Estimates from a network trained on simulations for materials that may not exist

compound, theory, remark, per-atom formation energy [eV/atom]
B-Y-O glass (cation ratio B:Y = 63:37), ML-r2SCAN+rVV10, a learned potential made the glass, -3.1
"Ni-N-Ti glass (36 at.% N and 25 at.% Ti, balance Ni)", ML-DFT-r2SCAN, a learned potential made the glass, -0.7
amorphous La45Ca29Hf26 oxynitride with 50% N, ML-r2SCAN+rVV10, a learned potential made the glass, -2.4
tellurium strontium oxide glass (Sr/(Te+Sr) = 0.26), ML-r2SCAN+rVV10, a learned potential made the glass, -1.6
"Co-B-Hf glass (11 at.% B and 9 at.% Hf, balance Co)", ML-DFT-r2SCAN, a learned potential made the glass, 0.0
amorphous B78H22 at 2.445 g/cm³, ML-r2SCAN+rVV10, a learned potential made the glass, 0.2
"silicon lanthanum yttrium aluminum oxide glass (La/(Si+La+Y+Al) = 0.22, Y/(Si+La+Y+Al) = 0.13, Al/(Si+La+Y+Al) = 0.11)", ML-r2SCAN+rVV10, a learned potential made the glass, -3.3
hafnium tungsten oxide glass (Hf0.79W0.21O2.21), ML-r2SCAN+rVV10, a learned potential made the glass, -3.3
"titanium tungsten gallium oxide glass (W/(Ti+W+Ga) = 0.28, Ga/(Ti+W+Ga) = 0.18)", ML-r2SCAN+rVV10, a learned potential made the glass, -2.7
"gallium potassium boron oxide glass (K/(Ga+K+B) = 0.15, B/(Ga+K+B) = 0.14)", ML-r2SCAN+rVV10, a learned potential made the glass, -2.1
"WLaON glass (18.6 at.% W, 15.2 at.% La, 41 at.% O and 25.1 at.% N)", ML-r2SCAN+rVV10, a learned potential made the glass, -2.3
"Co-Cr-W glass (36 at.% Cr and 17 at.% W, balance Co)", ML-DFT-r2SCAN, a learned potential made the glass, 0.3
"Zr-B glass (22 at.% B, balance Zr, 1.646 g/cm3)", ML-r2SCAN+rVV10, a learned potential made the glass, -0.1
amorphous La39Te30Sr21Al10 oxide, ML-r2SCAN+rVV10, a learned potential made the glass, -2.7
"O-Y glass (34 at.% Y, balance O)", ML-DFT-r2SCAN, a learned potential made the glass, -3.8
"titanium aluminum phosphorus oxide glass (Al/(Ti+Al+P) = 0.3, P/(Ti+Al+P) = 0.15)", ML-r2SCAN+rVV10, a learned potential made the glass, -3.1